Rough figures, taken from calculations and perturbed at random

* monoclinic HfO2 in P21/c, complex of a single In atom replacing Hf and one F atom in place of a host O atom at nearest-neighbour separation: approximate HSE06 pair binding energy (F_O(-1) + In_Hf(-1) → F_O–In_Hf(-2)) 1.29 eV
* wurtzite GaN in P63mc, Fe on Ga's site next to Zn on Ga's site: approximate HSE06 fixed-charge binding energy for Fe_Ga(0) + Zn_Ga(-1) → Fe_Ga–Zn_Ga(-1) -0.05 eV
* 4H-SiC in P63mc, nearest-neighbor pair of a phosphorus atom occupying a carbon site and chlorine on the carbon site: approximate HSE06 (remark: Cl_C–P_C(+4) may not be converged) charge-conserving binding energy for Cl_C(+3) + P_C(+1) → Cl_C–P_C(+4) -1.6 eV
* low quartz (SiO2), nearest-neighbour pair of the Sn_Si substitutional defect and a vacant Si site: approximate HSE06 (remark: Sn_Si–v_Si(-4) may not be converged; Sn_Si–v_Si can rearrange into a lower defect; v_Si(-4) may not be converged) energy lowering upon pairing, Sn_Si(0) + v_Si(-4) → Sn_Si–v_Si(-4) 2.11 eV
* zinc-blende GaP in F-43m, S on P's site next to a vacancy of Ga: approximate HSE06 (remark: v_Ga can rearrange into a lower defect) binding energy when E_F lies at the conduction band's bottom 1.9 eV
* HfZrO4 in Pc, Sc at a Hf site paired with Y substituting for Zr, an ordered alloy: approximate HSE06 reaction energy gain for Sc_Hf(-1) + Y_Zr(-1) → Sc_Hf–Y_Zr(-2) -0.43 eV
* bixbyite In2O3 in Ia-3, substitutional W on the In site and C on the O sublattice on neighbouring sites: approximate HSE06 (remark: the host may rearrange around C_O–W_In(+8); C_O–W_In(+8) may not be converged; C_O(+6) may not be converged; a level of C_O–W_In may be missing) binding energy with the Fermi level at the host's own trapped hole's level -6.2 eV
* silicon, 1NN complex of a single O interstitial with S at a site normally held by Si: approximate HSE06 binding energy (positive if they attract) (S_Si(+1) + O_i(0) → S_Si–O_i(+1)) 0.88 eV
* β-Ga2O3, first-neighbour pair formed by F occupying one O site and Zn occupying one Ga site: approximate HSE06 binding energy (positive if they attract) (F_O(+1) + Zn_Ga(0) → F_O–Zn_Ga(+1)) 0.24 eV
* cubic diamond (C), As_C-C_i complex: approximate HSE06 binding energy (positive if they attract) (As_C(+1) + C_i(+1) → As_C–C_i(+2)) 0.3 eV
* hexagonal La2O3 in P-3m1, Sr-on-La substitution with Hf occupying one La site as its nearest neighbour: approximate HSE06 (remark: a level of Hf_La(0) may be missing) binding energy for Hf_La(0) + Sr_La(-1) → Hf_La–Sr_La(-1) -0.26 eV
* crystalline InGaZnO4, with Ga and Zn ordered in rows, Sn on Ga's site next to interstitial H: approximate HSE06 binding energy (positive if they attract) (Sn_Ga(+1) + H_i(+1) → Sn_Ga–H_i(+2)) -0.54 eV
* bulk hexagonal BN, nearest-neighbor pair of a B vacancy and Mg at a B site: approximate HSE06 (remark: Mg_B–v_B(+1) can rearrange into a lower defect; Mg_B–v_B can rearrange into a lower defect; v_B can rearrange into a lower defect) complex binding energy, Mg_B(+1) + v_B(0) → Mg_B–v_B(+1) 3.16 eV
* zinc-blende GaAs in F-43m, Zn-on-Ga substitution next to substitutional Mg on the Ga site: approximate HSE06 (remark: Mg_Ga–Zn_Ga(-1) may not be converged) binding energy (positive if they attract) (Mg_Ga(-1) + Zn_Ga(-1) + h⁺ → Mg_Ga–Zn_Ga(-1)) 0.14 eV
* hafnon, HfSiO4, Si on Hf's site next to Y on Hf's site: approximate HSE06 binding energy (positive if they attract) (Si_Hf(+1) + Y_Hf(-1) → Si_Hf–Y_Hf(0)) 1.28 eV
* monoclinic ZrO2, strontium at a zirconium site beside nitrogen replacing an oxygen atom: approximate HSE06 (remark: N_O–Sr_Zr(+5) may not be converged; the host may rearrange around Sr_Zr(0)) pair binding energy at total charge +5 0.87 eV